# ML estimates for real and hypothetical materials (not simulated directly)

ML-r2SCAN+rVV10 gives CaY4SnTe8 in Pnnm a mean electron mass of 0.51 electron masses.